The (11-20) surface of TlYF6 (R-3) was studied in ML-r2SCAN+rVV10, where its ionization potential equals 9.6 eV. Within ML-DFT-r2SCAN, the (001) surface of KBSe2F8 (P21/m) is found to have an ionization potential of 7.5 eV. The (11-20) surface of CaZnTeS (R3m) was studied in ML-r2SCAN+rVV10, where its ionization potential equals 5.0 eV. The (11-1) surface of ordered CdTe0.5S0.5 (P21/c) was studied in ML-r2SCAN+rVV10, where its ionization potential equals 5.8 eV. Within ML-DFT-r2SCAN, the (11-1) surface of Fe2W2O9 (P21/m) is found to have an ionization potential of 7.4 eV. Within ML-r2SCAN+rVV10, the (101) surface of Zr4O5N2 (P2/c) is found to have an ionization potential of 5.9 eV. The (021) surface of FrPb2Cl5 (P-1) was studied in ML-DFT-r2SCAN, where its ionization potential equals 6.7 eV. Within ML-r2SCAN+rVV10, the (100) surface of Mg6MnSe8 (Fm-3m) is found to have an ionization potential of 5.5 eV. The (001) surface of SrGa2I8 (C2/m) was studied in ML-r2SCAN+rVV10, where its ionization potential equals 6.8 eV. Within ML-DFT-r2SCAN, the (201) surface of BaSrC3 (C2/m) is found to have an ionization potential of 2.5 eV. The (100) surface of Ba3PtTe2 (I4/mmm) was studied in ML-DFT-r2SCAN, where its ionization potential equals 4.3 eV. The (010) surface of Sm3GaO6 (Pnnm) was studied in ML-DFT-r2SCAN (remark: 4f levels left out), where its ionization potential equals 5.7 eV.